| Formula | Symmetry | Functional | Direct absorption at 589 nm [per μm] |
|---|---|---|---|
| VBBr5 | C2/c | ML-r2SCAN+U shifted to the HSE06 gap | 0.0 |
| Bi3RbO4Br2 | Amm2 | ML-r2SCAN shifted to the HSE06 gap + SOC | 0.0 |
| TlScIn2Br6 | R3 | ML-r2SCAN+rVV10 shifted to the HSE06 gap | 0.0 |
| Ba2FeTaO6 (barium iron tantalate) | Fm-3m | ML-r2SCAN+U shifted to the HSE06 gap | 0.0 |
| Cd4PTe2I | I-42m | ML-r2SCAN+rVV10 shifted to the HSE06 gap | 3.5 |
| AgBS2 | R-3m | ML-r2SCAN shifted to the HSE06 gap | 0.0 |
| LiSe2 | I-4 | ML-r2SCAN+rVV10 shifted to the HSE06 gap | 2.7 |
| Sn3MgBa2Cs2S8 | P-1 | ML-r2SCAN+rVV10 shifted to the HSE06 gap | 0.0 |
| AlCa3BO6 | R-3 | ML-r2SCAN shifted to the HSE06 gap | 0.0 |
| C26H22CuTa4O10 | P-1 | ML-r2SCAN+rVV10 shifted to the HSE06 gap | 0.0 |
| C40H26Li2O8 | C2/c | ML-r2SCAN+rVV10 shifted to the HSE06 gap | 0.0 |
| Ta2Mn4O9 | P-3c1 | ML-r2SCAN+U shifted to the HSE06 gap | 0.0 |